Estimates for ideal, clean interfaces

a film of hexagonal NbN(10-10) on Co<sub>2</sub>FeAl(100) was studied in surrogate r2SCAN+rVV10, where its W<sub>sep</sub> equals 3.95 J/m².

Fm-3m ThN(100) on P21/m HfSe3(001) was studied in surrogate r2SCAN+rVV10 (remark: this method failed a lab check: work of separation), where its W<sub>sep</sub> equals 1.99 J/m².